Compound  Theory  Remark  Schottky barrier to the valence band [eV]
Cmcm NiB(010) on Fddd Ag2SO4(001)  ML-r2SCAN+rVV10 with HSE06 band edges  this method failed a lab check  1.7
cubic Ir(100) contact on cubic SrSe(100)  ML-r2SCAN+rVV10 with HSE06 band edges  this method failed a lab check  2.1
fcc Al(100) contact on rhombohedral CaCO3(10-11)  ML-r2SCAN+rVV10 with HSE06 band edges  this method failed a lab check  4.3
fcc Al(100) contact on trigonal MgBe2N2(10-11)  ML-r2SCAN+rVV10 with HSE06 band edges  this method failed a lab check  2.0
fcc Ag(111) contact on rhombohedral GeSb2Te4(0001)  ML-r2SCAN+rVV10 with HSE06 band edges  this method failed a lab check  0.4
tetragonal NbPd3(101) contact on tetragonal CdZnTe2(100) [zincblende (110)]  ML-r2SCAN+rVV10 with HSE06 band edges  this method failed a lab check  1.0
hexagonal Dy(10-10) contact on hexagonal CdS(10-10)  ML-r2SCAN+rVV10 with HSE06 band edges  this method failed a lab check; 4f levels left out  2.2
cubic LaB6(111) contact on tetragonal ScVO4(101)  ML-r2SCAN+rVV10 with HSE06 band edges  this method failed a lab check  3.9
monoclinic Ta2Se3(10-1) contact on orthorhombic PbZrO3(001)  ML-r2SCAN+rVV10 with HSE06 band edges  this method failed a lab check  2.2
tetragonal TaAs(103) contact on cubic CdS(110)  ML-r2SCAN+rVV10 with HSE06 band edges  this method failed a lab check  1.8
Pm-3m ScPd3(100) on I4/mmm SnF4(001)  ML-r2SCAN+rVV10 with HSE06 band edges  this method failed a lab check  5.6
Pm-3m FeNi3(100) on P63mc GaN(10-10)  ML-r2SCAN+rVV10 with HSE06 band edges  this method failed a lab check  1.9